Output of a DFT surrogate for real and hypothetical materials (not calculations):

We ran ML-r²SCAN on La$_{2}$Ni$_{8}$Sn$_{3}$Ge$_{3}$Pd$_{6}$ [Amm2, No. 38] and found that its predicted energy gap is 0.00 eV. When Mo$_{3}$WO$_{8}$ [P1, No. 1] is calculated with ML-r2SCAN+U+rVV10, the predicted energy gap is 0.86 eV. When LaAu$_{2}$In$_{2}$ [P4/nmm, No. 129] is calculated with ML-r²SCAN, the predicted energy gap is 0.00 eV. When KTcF$_{8}$ [P4/nmm, No. 129] is calculated with ML-r²SCAN, the predicted energy gap is 1.26 eV. We ran ML-r²SCAN on Sc$_{6}$Hf$_{21}$C$_{25}$ [R$\bar{3}$m, No. 166] and found that its predicted energy gap is 0.00 eV. When Cd(OH)$_{2}$·H$_{2}$O [Cc, No. 9] is calculated with ML-r²SCAN, the predicted energy gap is 3.08 eV. We ran ML-r2SCAN+rVV10 on Pt$_{8}$Si$_{2}$P [C2/m, No. 12] and found that its predicted energy gap is 0.00 eV. We ran ML-r²SCAN on La$_{2}$HfNi$_{4}$Si$_{3}$ [P$\bar{4}$m2, No. 115] and found that its predicted energy gap is 0.00 eV.